Surrogate-model predictions

We ran estimated r²SCAN on diffusion of Ga-site Mo via Ga vacancies in wurtzite GaN (P6_3mc, no. 186) (q = -3) and found that its migration barrier is 2.53 eV.